These calculated values have been blurred a little, so none is exact.

Applied to interstitial Sb (Sb_i) diffusion in zinc blende cadmium telluride (+3 charge state), approximate hybrid DFT (HSE06) gives the three-dimensional migration energy as 0.6 eV.
Property: three-dimensional migration energy; system: interstitial Sn (Sn_i) diffusion in rock salt magnesium oxide (+4 charge state); approximate hybrid DFT (HSE06) value: about 3.08 eV.
The 2D migration barrier in the (0 0 1) plane obtained with approximate DFT (r2SCAN) for vanadium migration by the interstitial mechanism in MoS2 (P63/mmc, bulk 2H, charge +2, unpaired electrons: 3) (remark: r2SCAN's barrier changed by -0.14 eV from the smaller supercell to the larger, so it may not be converged in the cell's size) is about 1.13 eV.
The short answer is that the approximate DFT (r2SCAN) three-dimensional migration energy for interstitial Br (Br_i) diffusion in zinc blende cadmium telluride (+1 charge state) is 0.43 eV.
For the E_mig along [1 0 0] for interstitial F (F_i) diffusion in zircon-type hafnium silicate (+1 charge state), the approximate DFT (r2SCAN) value is about 1.97 eV.
The short answer is that the approximate DFT (r2SCAN) three-dimensional migration energy for interstitial Fe (Fe_i) diffusion in anatase titanium dioxide (+3 charge state, unpaired electrons: 5) is 1.10 eV.
The 2D migration barrier in the (0 0 1) plane that approximate DFT (r2SCAN) assigns to vacancy-mediated Ca diffusion on the Al sublattice in wurtzite aluminum nitride (-4 charge state) (remark: The guest and the vacancy have formal charges of one sign, so they may repel, and be kept together only by the definition) is 2.9 eV.
At the approximate hybrid DFT (HSE06) level, the three-dimensional migration energy for interstitial H (H_i) diffusion in diamond-cubic germanium (-1 charge state) is about 0.50 eV.
Here the 2D migration barrier in the (0 0 1) plane for vacancy-mediated Ga diffusion on the Al sublattice in wurtzite aluminum nitride (-3 charge state) is given by approximate DFT (r2SCAN) as about 1.8 eV.
Method: approximate hybrid DFT (HSE06); property: three-dimensional migration energy; structure: interstitial Ru (Ru_i) diffusion in rutile tin dioxide (+2 charge state) (remark: At the highest saddle the closed shell isn't the lowest electronic state; If the spin changes on the way, to 2 unpaired electrons, the barrier in r2SCAN could be as low as 1.88 eV); value: about 2.15 eV.
For vacancy-mediated Cu diffusion on the Be sublattice in wurtzite beryllium oxide (-2 charge state, unpaired electrons: 1), the 2D migration barrier in the (0 0 1) plane expected from approximate DFT (r2SCAN) is about 2.23 eV.
